Wherever a method is named below, the value is a machine-learned estimate of what it would give, not a calculation or measurement. Some random noise has been added.

As for the Zn interstitial and one Co atom in place of a host Ge atom in adjacent positions in the SiGe, ordered as zinc blende (the real alloy is random) lattice, the complex binding energy (sum of the two neutral formation energies minus that of the neutral pair) with ML-estimated HSE06 comes out at 2.37 eV.
Within ML-estimated HSE06, the binding energy (energy released when two neutral defects form a neutral pair) for Ge (Fd-3m) containing Te on a host lattice site and a single Na interstitial as nearest neighbours comes to about 0.3 eV.
Here the work of separation (relaxed separated slabs minus the joined interface, per unit area, with the impurity on its preferred side) for the Pd(001)/corundum-type Al2O3(11-20) boundary decorated with a sheet density of 4.2e14 Cl atoms per cm² (remark: not checked against measurements) is given by ML-estimated r2SCAN as about 0.3 J/m².
Estimated separation energy per unit area (after relaxation, impurity kept on the side that minimizes the energy) for the In(101)/N-ended TaN(0001) (tungsten carbide structure) interface after the addition of F at an areal density of 7.5 nm^-2 (remark: not checked against measurements) (ML-estimated r2SCAN): about 1.4 J/m2.
In the ML-estimated HSE06 description of a single Y atom replacing Si immediately neighbouring Cl at an interstitial site in silicon, the defect binding energy (pair and separate parts all uncharged, positive means bound) is 2.58 eV.
With ML-estimated r2SCAN, the separation energy per unit area (after relaxation, impurity kept on the side that minimizes the energy) for Co(0001) deposited over 3/4 ML of Mg on X2 oxyorthosilicate-type Y2SiO5(001) (remark: not checked against measurements) is 0.8 J/m2.
Here the relaxed work of separation (cost per unit area of detaching the film, with the impurity on the more favourable face) for the Al(001)/Mg-ended cubic perovskite-type KMgF3(001) stack with a sheet density of 6.4e14 Mn atoms per cm² between the layers (remark: this method failed a lab check: a work of adhesion's change between two substrates) is given by ML-estimated r2SCAN+rVV10 as 0.79 J/m2.
Within the ML-estimated HSE06 approximation, the neutral binding energy (referenced to the two isolated neutral defects, positive if pairing is favoured) for silicon with interstitial Cu sitting right next to the Li_Si substitutional defect takes the value 3.0 eV.
For Al-ended V2AlC(0001) (211 MAX structure) coated with Cu(001), with 3.0 atoms/nm² of H at the boundary (remark: not checked against measurements), ML-estimated r2SCAN gives the relaxed work of adhesion as about 2.63 J/m².
Estimated association energy (energy released on pairing, with all species neutral) for one Ru atom in an interstitial position next to an extra Au atom between lattice sites in SiGe, ordered as zinc blende (the real alloy is random) (ML-estimated HSE06): 0.90 eV.
